Estimated by a model fitted to DFT

Formula	Space group	Case	Functional	Result
4H-SiC	P6_3mc, #186	sulfur-magnesium pair (S_Si–Mg_Si)	ML-predicted HSE06 hybrid DFT	complex binding energy for Mg_Si′′ + S_Si•• ⇌ (Mg_Si-S_Si)× (isolated defects minus complex) 2.13 eV
zircon-type ZrSiO4	-	indium-hafnium pair (In_Si–Hf_Si)	ML-predicted HSE06 hybrid DFT	complex binding energy for p-type limit, EF = Ev (isolated defects minus complex) 0.01 eV